ML-r2SCAN with hybrid band edges gives a-La0.6Nd0.4O1.5/4H-SiC (remark: a learned potential made the glass; this method failed a lab check; 4f levels left out) a conduction band lineup (La0.6Nd0.4O1.5 measured from 4H-SiC) of -0.1 eV.
ML-r2SCAN predicts that Hf2ZrO6 (P21/c) has a r2SCAN high-frequency relative permittivity of 4.6.
ML-r2SCAN+rVV10 with HSE06 band edges gives Pnma BaI2(101) on F-43m TaRuSb(110) a valence band lineup (BaI2 measured from TaRuSb) of -2.2 eV.
ML-r2SCAN predicts that B2O3 (P-3m1) has an electron band mass of 0.7 m₀.
ML-r2SCAN gives the Hg2TeSe (100) surface (P-1) an E_vac − E_VBM of 5.3 eV.
ML-r2SCAN predicts that amorphous SiO2/HfO2 with a mixed-oxide dipole layer (75% Ce, 25% Sr) (remark: a learned potential made the glass; this method failed a lab check; the HfO2 is largely crystalline) has a threshold voltage shift of -0.59 V.
ML-r2SCAN+D4 predicts that Pd2RhS2 (palladium rhodium sulfide) (Ibam) has a heat of formation of -0.4 eV/atom.
ML-r2SCAN+rVV10 with HSE06 band edges predicts that a F-for-Se substitution (F_{Se}) in RbBSe3 (P21/c) (remark: further charges may be stable) has a (0/-) charge transition level above the VBM of 1.0 eV.